A fitted model's guesses for real and hypothetical materials (not first-principles results):

According to ML-DFT-r2SCAN, the (111) surface of Mg2Pd5Sn (Pbam) has a workfunction of 4.32 eV. According to ML-r²SCAN+rVV10, Sn6Pd14Se7S3 (R-3m) has an incompressibility of 87 GPa. At the ML-DFT-r2SCAN level, Tc in the Al matrix (T = 400 K) shows a Gibbs free energy of grain boundary segregation of -0.29 eV. According to ML-HSE06 + SOC, GaAs0.1875P0.8125/Al0.8125Ga0.1875As on GaAs(001) (remark: this method failed a lab check) has a CBO (Al0.8125Ga0.1875As relative to GaAs0.1875P0.8125) of 0.09 eV. At the ML-DFT-r2SCAN level, the (010) surface of Ag2ScAlHf2Te8 (P222_1) shows a specific surface energy of 0.31 J/m². According to ML-r²SCAN+rVV10, quasi-harmonic to first order, MgCdCu2Te4Se3 (Fddd) has a direction-averaged linear expansion coefficient α_L(300 K) computed with the r2SCAN functional of 12.0 ppm/K. At the ML-DFT-r2SCAN level, BaLaAlO4 (I4mm) shows a high-frequency dielectric constant ε_∞ of 4.18. According to ML-r²SCAN+rVV10, KCl (100) on top of cubic GaN (110) (remark: this method failed a lab check) has an interface separation energy of 0.47 J/m². According to ML-r²SCAN with HSE06 band edges, a Ge-site vacancy in BeZnGe2As4 (I-4) (remark: further charges may be stable) has a transition level ε(+/0) measured from the VBM of 0.02 eV. According to ML-DFT-r2SCAN, SrSc2O2 (P-4) has an incompressibility of 44.0 GPa. At the ML-DFT-r2SCAN level, crystalline Mo3Ir on amorphous ZrO2 with 4.5 O/nm² between them (remark: a learned potential made the glass; this method failed a lab check) shows an EWF of 4.44 eV. At the ML-r²SCAN+D4 level, O2PSe2 (Fmm2) shows a shear modulus of elasticity of 10.0 GPa. At the ML-DFT-r2SCAN level, BaTi2F10 (C2/c) shows a m_h of 19.0 m0. At the ML-DFT-r2SCAN level, YV2Ir2 (I4/mmm) shows a shear modulus of elasticity of 59 GPa. According to ML-r²SCAN with HSE06 band edges, Pt-site Pr in tetragonal PtS (remark: further charges may be stable; 4f levels left out) has a transition level ε(+/0) measured from the VBM of 1.58 eV. According to ML-r²SCAN with HSE06's shift, amorphous Si0.55B0.31Mg0.14O0.495N0.807 (remark: a learned potential made the glass; this method failed a lab check) has a predicted optical gap E_opt from Tauc extrapolation of 4.86 eV.